The following values are all machine-learning estimates of the named functional's results, rather than calculations or measurements. Some random noise has been added.

Next is Cu(001) bonded to FeSi-type CoSi(110) with 0.56 ML of zirconium in between (remark: this method has passed no lab check, and failed one on pairs that react), where ML-r2SCAN+rVV10 puts the work of separation after relaxation at 3.4 J/m^2.
The ML-r2SCAN data give the work of separation (relaxed separated slabs minus the joined interface, per unit area, with the impurity on its preferred side) for Mo(110) on pseudobrookite-type Ta3N5(110) with an amount of zirconium equivalent to 0.19 ML where the two meet (remark: not checked against measurements) as 2.0 J/m^2.
The relaxed adhesion energy (work per area to split the interface, minimized over which surface keeps the impurity) for Rh(001) on TiO2(110) (rutile type) with 6.5 atoms/nm² of boron trapped beneath the film (remark: this method failed a lab check: a work of adhesion's change between two substrates), according to ML-r2SCAN+rVV10, is about 1.46 J/m^2.
What does ML-HSE06 give for the vacancy-dopant cluster binding energy (amount by which the neutral cluster lies below all its isolated neutral parts) of a monovacancy with one Zn and three N substituted in its first shell in Si? 9.3 eV.
ML-r2SCAN+rVV10 | Au(001) on rock salt-type NaCl(001) with 1 ML of oxygen trapped beneath the film (remark: this method failed a lab check: a work of adhesion's change between two substrates) | work of separation after relaxation | 0.20 J/m^2
Modelling the NiP/Si(110) interface with an interstitial carbon atom (remark: an idealized interface) with ML-r2SCAN, one finds that the segregation energy (negative when the best interface site is more stable than a site inside the semiconductor) is about -1.8 eV.
Applied to the Zr–Cl complex (Zr_i–Cl_S) in 2H-tungsten disulfide, ML-HSE06 gives the binding energy E_b for neutral pair from neutral constituents (isolated defects minus complex) as 0.86 eV.
Applied to substitutional Be on the Si site adjacent to Co at an interstitial site (Be<sub>Si</sub>–Co<sub>i</sub>) in zinc-blende SiGe (ordered mixed crystal), ML-HSE06 gives the association energy (neutral pair from neutral constituents, > 0 is attractive) as 2.16 eV.
As for the defect in Si-I made by adding an interstitial scandium atom to a vacant site bordered by three In in substitutional positions (remark: all defects neutral), the interstitial trapping energy with ML-HSE06 comes out at 1.8 eV.
Density functional theory with ML-r2SCAN puts the interfacial dopant segregation energy for an interstitial palladium atom at the Mo2N/Ge(001) interface (remark: an idealized interface) at about -0.95 eV.
In the ML-HSE06 description of an arsenic–chromium defect pair (As_Ge–Cr_Ge) in diamond-cubic Ge, the binding energy (positive if they attract) (between neutral defects) is 1.3 eV.
Within ML-r2SCAN, the interfacial segregation energy (energy at the preferred interface site, taking the semiconductor interior as zero) for carbon on the Si sublattice where Hf3Ge2 meets Si(001) (remark: an idealized interface) comes to -0.9 eV.
